We used a machine-learned model to estimate what the named method would give for every value below; these are not calculations or measurements. Some random noise has been added.

The surrogate r2SCAN functional places the impurity-modified work of separation for Ru(0001) on rhombohedral perovskite-type LaAlO3(10-10) with N at 7.1 atoms per nm² where the two meet (remark: not checked against measurements) at 0.8 J/m2.
If you need the relaxed work of adhesion for the W(110)/Ta-ended TaN(10-12) (tungsten carbide structure) stack with N at a coverage of 0.17 ML between the layers (remark: not checked against measurements), surrogate r2SCAN gives about 4.2 J/m2.
The surrogate r2SCAN prediction for the relaxed interfacial work of separation of Pd(111) on CrB-type VB(111) with Zr at 0.38 monolayer coverage where the two meet (remark: not checked against measurements) is about 3.0 J/m2.
Modelling Pt(111) bonded to B-ended aluminium diboride-type TiB2(0001) with Cl at 3.6 atoms per nm² in between (remark: this method has passed no lab check, and failed one on pairs that react) with surrogate r2SCAN+rVV10, one finds that the relaxed separation work is about 1.5 J/m².
If surrogate r2SCAN is used for a film of Ni(111) on baddeleyite-type HfO2(001) with an amount of F equivalent to 3/4 ML at the interface (remark: not checked against measurements), the resulting impurity-modified work of separation is 1.0 J/m².
Our surrogate r2SCAN+rVV10 estimate of the relaxed interfacial work of separation for a film of Cu(111) on CaO(001) (rock salt structure) with 0.73 ML of H at the interface (remark: this method failed a lab check: a work of adhesion's change between two substrates) is 1.1 J/m².
Turning to IrO2(100) (rutile structure) coated with Au(001), with 4.7 Ti atoms per square nanometre at the boundary (remark: this method has passed no lab check, and failed one on pairs that react), the surrogate r2SCAN+rVV10 work of separation (relaxed separated slabs minus the joined interface, per unit area, with the impurity on its preferred side) amounts to 1.8 J/m².
Here the relaxed work of separation (impurity left on the energetically preferred surface) for the Nb(110)/B-ended CuAl2-type Ta2B(001) junction incorporating 7.5e14 F atoms per square centimetre (remark: this method has passed no lab check, and failed one on pairs that react) is given by surrogate r2SCAN+rVV10 as 1.4 J/m2.
The table lists the surrogate r2SCAN+rVV10 relaxed interfacial work of separation for the Al(111)/C49-type HfSi2(111) boundary decorated with 1/2 ML of N (remark: this method has passed no lab check, and failed one on pairs that react) as 1.35 J/m².
What does surrogate r2SCAN give for the interfacial work of separation of Bi(0001) deposited over a sheet density of 2.7e14 Ti atoms per cm² on HfO2(110) (polar orthorhombic hafnia structure) (remark: not checked against measurements)? 1.3 J/m2.
Surrogate r2SCAN relaxed separation work (lower of the values for leaving the impurity on the film or on the substrate) for the TiN(001)/SiO2(001) (α-cristobalite structure) interface with Al at 0.60 monolayer coverage (remark: not checked against measurements): 1.75 J/m2.
[surrogate r2SCAN] The film-substrate work of separation (including relaxation, with the impurity remaining on the surface where it is more stable) for the In(101)/Co2Si-type Ni2Si(210) interface with 1.25 ML of Cl (remark: not checked against measurements) is 0.59 J/m2.
We report the surrogate r2SCAN relaxed adhesion energy (work per area to split the interface, minimized over which surface keeps the impurity) for Bi(0001) on YVO4(100) (zircon structure) with 4.5e14 Cr atoms per square centimetre where the two meet (remark: not checked against measurements) as 0.5 J/m².
